Estimates, from a fitted model

# ML-estimated band gap [eV]; ML-estimated formation enthalpy per atom [eV per atom]; ML-estimated bulk modulus B [GPa]; ML-estimated shear modulus [GPa]
Si$_6$As$_{0.97}$Sb$_{0.03}$: 0.98 -0.04 81 57
Nd2 O12 Te3: 3.42 -2.02 117 54
Cd1 Cs2 Se2: 3.13 -1.19 18.2 7.9
Co1 P2 S9: 2.03 -0.30 16.6 10.4
Br$_{3.9}$Cl$_{0.1}$Cs$_2$I$_2$Pd: 1.37 -1.09 13.9 6.3
LuScIn$_{1.75}$Al$_{0.25}$O$_6$: 4.18 -2.98 172 70
SrTi0.7Zr0.3O3: 3.28 -3.51 158 101
EuV$_{0.9}$P$_{0.1}$O$_4$: 3.18 -3.07 124 48.4
Bi$_2$Te$_2$Se$_{0.98}$S$_{0.02}$: 0.26 -0.21 39.0 18.8
Ag2 Mg1 P2 S6: 2.72 -0.56 36.4 16.7
C6 Ho1 O6: 4.25 -1.26 42.5 18.9
Ag$_3$SBr$_{0.33}$I$_{0.67}$ (Pm-3m): 0.99 -0.20 44.5 11.1
Eu1 Ge1 Li1 O4: 3.58 -2.67 101 47.2
As3 Ga2 I1: 1.52 -0.38 38.6 21.9
Ga0.85Cu1.15S2.7: 1.64 -0.56 59 25.4
Tb$_2$Se$_{2.4}$O$_{0.6}$: 2.01 -2.55 78 35.7
Sb$_{0.03}$P$_{0.97}$: 0.52 -0.01 24.7 20.9
RbTi$_{2.4}$Zr$_{0.6}$Se$_6$: 0.30 -1.35 29.8 17.0
GaSb0.7P0.3: 1.00 -0.30 67 39.1
O9 Sb1 Se4 Sm1 Sr2: 3.40 -1.96 59 27.1
La$_{0.6}$Y$_{0.4}$H$_3$: 2.19 -0.61 71 45.0
Cs1 Cu1 S4 Sm2: 1.90 -1.88 53 27.9
Zr$_{0.1}$Ti$_{0.9}$S$_3$: 1.07 -1.29 47.4 26.9
Be$_{0.87}$Sr$_{0.13}$O: 7.13 -3.08 137 84